Properties predicted by machine learning for materials that may not exist (not first-principles results).

[ML-r2SCAN+rVV10 with HSE06 band edges] SnSe2 monolayer in contact with Ti2CCl2 (remark: this method failed a lab check): electron barrier = 0.20 eV